Values estimated by a neural network for possibly hypothetical materials (not calculations).

## P42/mnm RuO2(101) on Aea2 Si2CN4(100)
ML-r²SCAN+rVV10 results
remark: this method failed a lab check
work of separation (WoS): 1.84 J/m^2